Predictions of a model fitted to DFT for real and hypothetical materials (not first-principles results)

When BaMg3Ag (P21/m) is calculated with ML-r2SCAN, the plasma frequency is 3.52 eV.

When Cu3Ga (Fm-3m, cubic) is calculated with ML-r2SCAN, from the Fermi surface, the mean plasma frequency is 9.40 eV.

When Pd6ScMg8 (Fm-3m) is calculated with ML-r2SCAN, the plasma energy in r2SCAN is 4.88 eV.

We ran ML-r2SCAN on Al3In4Sn4Pd3Au4 (P21/m, monoclinic) and found that its plasma frequency is 5.03 eV.

When Mn4Nb8In9 (P6/mmm, hexagonal) is calculated with ML-r2SCAN, the plasma frequency is 2.03 eV.

We ran ML-r2SCAN on Ni4PdGaP (P4/mmm, tetragonal) and found that its plasma frequency is 2.95 eV.

When RuTeSe4 (C2/m) is calculated with ML-r2SCAN+rVV10, the plasma frequency is 0.63 eV.

We ran ML-r2SCAN on Zr6NiZn2 (P-62m, hexagonal) and found that its plasma frequency is 3.20 eV.